| Crystal | Symmetry | Theory | K_0 [GPa] |
|---|---|---|---|
| Sc₂CdC | P6₃/mmc | ML-r²SCAN | 78 |